ML-PBEsol predicts that Sc4Co2Ir [R-3m] has a formation energy of -0.5 eV per atom.